Surrogate-model predictions

ML-r2SCAN+rVV10 run on cubic ScB12 (111) on a rhombohedral Bi (0001) substrate finished: work of interfacial separation = 1.15 J m-2
ML-r2SCAN+rVV10 run on L12 TmIn3 (111) on a tetragonal ZnF2 (101) substrate (remark: this method failed a lab check: work of separation) finished: work of interfacial separation = 1.11 J m-2